Surrogate-model predictions

estimated r²SCAN+rVV10 predicts that a tetragonal NbAs(001)/tetragonal CuInS2(110) stack (remark: this method failed a lab check: work of separation) has a work of separation of 2.59 J m-2.

estimated r²SCAN+rVV10 gives a hexagonal SrPd5(0001)/hexagonal K3Sb(0001) stack (remark: this method failed a lab check: work of separation) a work of separation of 1.35 J m-2.

estimated r²SCAN+rVV10 predicts that a 3C-Ag(100)/rhombohedral KDyS2(10-14) stack (remark: this method failed a lab check: work of separation) has a work of separation of 0.84 J m-2.

estimated r²SCAN+rVV10 predicts that a cubic SrCl2(111)/hexagonal CdSe(0001)A stack has a work of separation of 0.58 J m-2.

estimated r²SCAN+rVV10 gives a cubic ZnAl2O4(110)/orthorhombic LaGaO3(100) stack a work of separation of 3.21 J m-2.

estimated r²SCAN+rVV10 gives Fm-3m K2PdCl6(111) on R3m InSe(0001) a work of separation of 0.24 J m-2.

estimated r²SCAN+rVV10 predicts that a L12-ordered CuAu3(100)/orthorhombic Ba2PdF6(100) stack (remark: this method failed a lab check: work of separation) has a work of separation of 0.77 J m-2.

estimated r²SCAN+rVV10 predicts that a face-centered cubic Au(110)/cubic ScPtSb(100) stack (remark: this method failed a lab check: work of separation) has a work of separation of 2.19 J m-2.

estimated r²SCAN+rVV10 predicts that a CrSi2-type NbGe2(10-10)/NaCl-type TbAs(100) stack has a work of separation of 1.64 J m-2.

estimated r²SCAN+rVV10 predicts that Pnma HfSi(001) on P42/mnm TiO2(110) (remark: this method failed a lab check: work of separation) has a work of separation of 1.5 J m-2.

estimated r²SCAN+rVV10 predicts that P6/mmm NdGa2(10-12) on Pm-3m TmAu(111) has a work of separation of 2.4 J m-2.

estimated r²SCAN+rVV10 predicts that a face-centered cubic Au(100)/cubic Rb2TeCl6(100) stack (remark: this method failed a lab check: work of separation) has a work of separation of 0.27 J m-2.

estimated r²SCAN+rVV10 gives an orthorhombic ScAlN2(100) [wurtzite (11-20)]/rhombohedral TlSbTe2(11-20) stack a work of separation of 0.82 J m-2.

estimated r²SCAN+rVV10 predicts that Fm-3m Ag(110) on R32 Ni3Se2(10-11) has a work of separation of 1.38 J m-2.

estimated r²SCAN+rVV10 predicts that a monoclinic ScTaO4(010)/cubic BaTe(100) stack has a work of separation of 1.04 J m-2.

estimated r²SCAN+rVV10 predicts that a Cu3Au(111)/FeSi-type CoSi(001) stack (remark: this method has passed no lab check, and failed one on pairs that react) has a work of separation of 2.9 J m-2.

estimated r²SCAN+rVV10 predicts that a cubic ZrRu(100)/cubic NaBr(100) stack (remark: this method failed a lab check: work of separation) has a work of separation of 0.81 J m-2.

estimated r²SCAN+rVV10 predicts that a hexagonal YGa2(10-11)/face-centered cubic Pd(100) stack has a work of separation of 4 J m-2.

estimated r²SCAN+rVV10 predicts that an orthorhombic Ru5Si3(110)/hexagonal Ta3AlC2(0001) stack has a work of separation of 5.25 J m-2.

estimated r²SCAN+rVV10 gives a body-centered cubic Na(110)/cubic Co2MnSi(110) stack a work of separation of 1.41 J m-2.

estimated r²SCAN+rVV10 gives a cubic RhSi(110)/tetragonal FePt(101) stack a work of separation of 3.26 J m-2.

estimated r²SCAN+rVV10 gives a cubic VN(100)/cubic MgPd(111) stack a work of separation of 1.77 J m-2.

estimated r²SCAN+rVV10 gives P42/mnm ZnSb2O6(100) on P4/nmm ThOTe(001) a work of separation of 0.32 J m-2.

estimated r²SCAN+rVV10 predicts that I41/amd ScPO4(110) on P42/mnm ZnF2(101) has a work of separation of 1.21 J m-2.

estimated r²SCAN+rVV10 gives P63/mmc Ti3SiC2(0001) on P63mc GaN(0001)A (remark: this method failed a lab check: work of separation) a work of separation of 4.61 J m-2.

estimated r²SCAN+rVV10 predicts that a cubic ScS(100)/tetragonal Cr5B3(001) stack has a work of separation of 3.25 J m-2.

estimated r²SCAN+rVV10 gives a cubic RuAl(100)/cubic ZrRh3(111) stack a work of separation of 4.7 J m-2.

estimated r²SCAN+rVV10 gives a hexagonal Ho(10-10)/cubic SrHg(110) stack a work of separation of 1.71 J m-2.

estimated r²SCAN+rVV10 predicts that Pm-3m FeCo(110) on P2/c GdTaO4(001) (remark: this method failed a lab check: work of separation) has a work of separation of 1.46 J m-2.

estimated r²SCAN+rVV10 predicts that a tetragonal Nb5Ge3(110)/cubic RuAl(110) stack has a work of separation of 4.22 J m-2.

estimated r²SCAN+rVV10 predicts that a cubic Si(100)/rhombohedral NaErS2(10-14) stack has a work of separation of 1.17 J m-2.

estimated r²SCAN+rVV10 predicts that C2/c BiO2(100) on Fd-3m ZnAl2O4(111) has a work of separation of 2.58 J m-2.